Surrogate-model predictions

[ML-estimated r²SCAN+rVV10] hcp Os(0001) on top of tetragonal CdAs2(110) (remark: this method failed a lab check: work of separation): work of separation = 2.08 J/m²
[ML-estimated r²SCAN+rVV10] tetragonal CuInS2(101) on top of tetragonal CuGaSe2(101): work of separation = 1.13 J/m²
[ML-estimated r²SCAN+rVV10] perovskite LaRhO3(001) on top of orthorhombic Sr2Nb2O7(010): work of separation = 1.19 J/m²
[ML-estimated r²SCAN+rVV10] Pmn21 TaIrTe4(001) on P21/c ZrO2(111) (remark: this method failed a lab check: work of separation): work of separation = 0.41 J/m²
[ML-estimated r²SCAN+rVV10] cubic Li2Se(110) on top of orthorhombic Sr3Sn2O7(100): work of separation = 0.76 J/m²
[ML-estimated r²SCAN+rVV10] P-3m1 PtSe2(0001) on Pna21 ZnCl2(010) (remark: this method failed a lab check: work of separation): work of separation = 0.25 J/m²
[ML-estimated r²SCAN+rVV10] I23 Bi12SiO20(110) on I-43d Bi4Ge3O12(110): work of separation = 1.32 J/m²
[ML-estimated r²SCAN+rVV10] tetragonal Zr3Si(110) on top of orthorhombic LaGaO3(100) (remark: this method failed a lab check: work of separation): work of separation = 3.41 J/m²
[ML-estimated r²SCAN+rVV10] hexagonal Re(10-10) on top of cubic AcH2(110): work of separation = 1.91 J/m²
[ML-estimated r²SCAN+rVV10] CsCl-type NdCd(100) on top of cubic LaMg(100): work of separation = 2.09 J/m²
[ML-estimated r²SCAN+rVV10] cubic LaMg(110) on top of orthorhombic KO(110) (remark: this method failed a lab check: work of separation): work of separation = 0.84 J/m²
[ML-estimated r²SCAN+rVV10] film of CuPd(110) on NaTaO3(120) (remark: this method failed a lab check: a work of adhesion's change between two substrates): work of separation = 0.78 J/m²
[ML-estimated r²SCAN+rVV10] bcc Cr(100) on top of cubic CrN(100) (remark: this method failed a lab check: work of separation): work of separation = 3.15 J/m²
[ML-estimated r²SCAN+rVV10] tetragonal Sn(110) on top of face-centered cubic Ni(100): work of separation = 2.94 J/m²
[ML-estimated r²SCAN+rVV10] AlB2-type YSi2(10-11) on top of orthorhombic Pd7Se4(100): work of separation = 2.62 J/m²
[ML-estimated r²SCAN+rVV10] tetragonal Hf3Ge2(110) on top of rhombohedral LaCuO2(11-20) (remark: this method failed a lab check: work of separation): work of separation = 1.76 J/m²
[ML-estimated r²SCAN+rVV10] fluorite-type DyH2(110) on top of α-CdP2(100) (remark: this method failed a lab check: work of separation): work of separation = 1.2 J/m²
[ML-estimated r²SCAN+rVV10] tetragonal NbTe4(111) on top of trigonal SrSb2O6(11-20) (remark: this method failed a lab check: work of separation): work of separation = 0.89 J/m²
[ML-estimated r²SCAN+rVV10] hexagonal TaSi2(0001) on top of rhombohedral KLaO2(0001) (remark: this method failed a lab check: work of separation): work of separation = 0.41 J/m²
[ML-estimated r²SCAN+rVV10] cubic ZrN(100) on top of B2 TbMg(100): work of separation = 2.19 J/m²
[ML-estimated r²SCAN+rVV10] hexagonal Nb2AlC(0001) on top of monoclinic BiS2(110) (remark: this method failed a lab check: work of separation): work of separation = 3.83 J/m²
[ML-estimated r²SCAN+rVV10] C2/m CuAl(001) on Pnma FeB(001): work of separation = 3.23 J/m²
[ML-estimated r²SCAN+rVV10] CuPd(110) on V2C(110) (ζ-Fe2N structure) (remark: this method has passed no lab check, and failed one on pairs that react): work of separation = 3.93 J/m²
[ML-estimated r²SCAN+rVV10] tetragonal Ta2B(001) on top of cubic ScPd3(110): work of separation = 4.44 J/m²
[ML-estimated r²SCAN+rVV10] I4/mmm TiH2(101) on P4/mmm MnAl(001): work of separation = 2.9 J/m²
[ML-estimated r²SCAN+rVV10] Fm-3m Th(111) on Ama2 Sr2GeSe4(010) (remark: this method failed a lab check: work of separation): work of separation = 1.9 J/m²
[ML-estimated r²SCAN+rVV10] film of TiN(001) on VSi-terminated V3Si(001) (remark: this method has passed no lab check, and failed one on pairs that react): work of separation = 2.56 J/m²
[ML-estimated r²SCAN+rVV10] tetragonal AlInP2(100) [zincblende (110)] on top of rhombohedral MoS2(0001): work of separation = 0.28 J/m²
[ML-estimated r²SCAN+rVV10] body-centered tetragonal In(110) on top of tetragonal MoO2(001): work of separation = 1.06 J/m²
[ML-estimated r²SCAN+rVV10] cubic Li3Sb(100) on top of cubic FeSi(100): work of separation = 1.92 J/m²
[ML-estimated r²SCAN+rVV10] cubic RbGeI3(100) on top of orthorhombic InS(100): work of separation = 0.2 J/m²
[ML-estimated r²SCAN+rVV10] tetragonal Mo5Si3(100) on top of CsCl-type TbZn(100): work of separation = 3.73 J/m²